Estimated by a model fitted to DFT

ML-HSE06 run on c-Si, Nb_Si-Sb_Si pair (remark: shallow levels aren't counted) finished: ε(+2/+1) above the valence band maximum = 0.53 eV
ML-HSE06 run on diamond, Al replacing a C atom next to an extra, interstitial O atom (remark: shallow levels aren't counted) finished: ε(0/-1) − E_V = 2.04 eV
ML-predicted HSE06 run on wurtzite AlN [P63mc], Y_Al-Co_i complex (remark: shallow levels aren't counted) finished: 0/-1 level, VBM-referenced = 5.1 eV
ML-r2SCAN run on YF3, Cu atom at an interstitial site, q = +2, orthorhombic finished: long-range migration barrier = 1.56 eV
ML-predicted HSE06 run on 2H-MoS2 [P63/mmc], B on Mo's site next to Nb on Mo's site finished: binding energy of the complex formed via B_Mo(0) + Nb_Mo(-1) → B_Mo–Nb_Mo(-1) = 0.14 eV
estimated r2SCAN run on InGaAs2, interstitially diffusing Pt in charge state 0, ordered zinc-blende finished: activation energy for migration = 0.52 eV
surrogate HSE06 run on rock-salt MgO, Zr-on-Mg substitution and the Li-on-Mg substitution side by side finished: binding energy when E_F lies at mid-gap = 1.01 eV
ML-predicted HSE06 run on rutile SnO2, nearest-neighbor pair of Si substituting for Sn and Ca replacing a Sn atom (remark: shallow levels aren't counted) finished: transition level above valence band (0/-1) = 1.08 eV